Rough figures, taken from calculations and perturbed at random

| crystal | case | theory | remark | result |
|---|---|---|---|---|
| α-Al2O3 | La_Al substitution next to Ti at an Al site | approximate HSE06 | - | fixed-charge binding energy for La_Al(+2) + Ti_Al(+1) → La_Al–Ti_Al(+3) -0.59 eV |
| α-quartz SiO2 | As on Si's site next to interstitial F | approximate HSE06 | F_i can rearrange into a lower defect | association energy for As_Si(+1) + F_i(-1) → As_Si–F_i(0) 1.87 eV |
| monoclinic HfO2 | hydrogen interstitial beside tantalum replacing a hafnium atom | approximate HSE06 | - | fixed-charge binding energy (q = -2) 0.07 eV |
| 4H-SiC | Ga_Si substitution paired with a carbon interstitial | approximate HSE06 | - | charge-conserving binding energy for Ga_Si(-1) + C_i(0) → Ga_Si–C_i(-1) 0.08 eV |